Neither calculated nor measured, every value below is a machine-learned model's estimate of what the named method would find. Some random noise has been added.

The surrogate r2SCAN value of the dopant segregation energy (positive if the dopant prefers the semiconductor interior to every interface site) for Sb substituting for Si at the interface that Si(111) forms with TiPt3 (remark: an idealized interface) is -1.3 eV.
Entry for N substituting for Si at an interface site in the amorphous Hf0.7Al0.3O1.59N0.18/SiGe(001) stack (remark: an idealized interface; a learned potential made the glass): surrogate r2SCAN segregation energy = about -1.40 eV.
For reference, the surrogate HSE06 binding energy (cost of moving the two defects far apart, all species neutral) for Al on the Si sublattice adjacent to a single Fe interstitial in SiGe is 1.3 eV.
Our surrogate r2SCAN estimate of the relaxed adhesion energy (work per area to split the interface, minimized over which surface keeps the impurity) for Sb(0001) on Co2Si-type Ni2Si(100) with an amount of Cr equivalent to 0.88 ML where the two meet (remark: not checked against measurements) is 1.8 J/m2.
Applied to the complex formed when Pt at an interstitial site joins a vacancy decorated with two Se on adjacent substitutional sites in Ge (remark: all defects neutral), surrogate HSE06 gives the incremental interstitial binding energy as about 2.5 eV.
For a system consisting of the defect in silicon made by adding the Li interstitial to the vacancy-centred N2V cluster, the surrogate HSE06 sequential binding energy (energy with which the preformed neutral cluster holds one further neutral interstitial) is 2.2 eV.
In this work, the binding energy (separated minus paired, all defects neutral) for Y occupying one Ge site in the first coordination shell of one F atom in place of a host Ge atom in SiGe, ordered as zinc blende (the real alloy is random) at the surrogate HSE06 level is 3.4 eV.
We consider a substitutional Te atom at the boundary between Si(110) and a film of Y (hcp) (remark: an idealized interface), for which the surrogate r2SCAN interface segregation energy is -2.3 eV.
Method: surrogate HSE06; property: binding energy (cost of moving the two defects far apart, all species neutral); structure: the V_Zn defect paired with C on the Zn sublattice at nearest-neighbour distance in ZnO; value: 4.0 eV.
Based on surrogate HSE06, the defect-pair binding energy for one P atom in place of a host O atom and a single Br atom replacing O on neighbouring sites in litharge-type SnO (remark: all defects neutral) is estimated at 1.25 eV.
The table lists the surrogate r2SCAN work of separation for an interface holding 1.0e15 atoms/cm² of Mn between Au(001) and Ga2O3(010) (β-gallia structure) (remark: not checked against measurements) as 2.3 J/m2.
Result for zinc-blende InP containing a single Si atom replacing P and the Bi_In substitutional defect as nearest neighbours, surrogate HSE06 level, pair binding strength (energy by which the neutral pair lies below its separate neutral constituents): about 1.3 eV.
The short answer is that the surrogate r2SCAN dopant segregation energy (best interface site relative to the semiconductor interior, negative if the interface is preferred) for Ge on a host lattice site at the interface that Si(111) forms with PdCu3 (relaxed from COD 5910109) (remark: an idealized interface) is -0.3 eV.
As for the Al/Si(110) interface with H at an interstitial site (remark: an idealized interface), the dopant segregation energy with surrogate r2SCAN comes out at about -0.9 eV.
Result for Hf at an interstitial site directly beside O on the N sublattice in β-Si3N4, surrogate HSE06 level, binding energy (separated minus paired, all defects neutral): -0.3 eV.
We report the surrogate HSE06 binding energy (separated minus paired, all defects neutral) for the Nb_i defect and the Zn_i defect on neighbouring sites in silicon as about 0.7 eV.
What does surrogate HSE06 give for the complex binding energy (sum of the two neutral formation energies minus that of the neutral pair) of the nearest-neighbour configuration of a single F atom replacing As and Cl occupying one As site in AlAs? 0.84 eV.
In this work, the binding energy (separated minus paired, all defects neutral) for the first-neighbour pair formed by Si substituting for B and the Na-on-B substitution in BN (P63/mmc) at the surrogate HSE06 level is 5.0 eV.
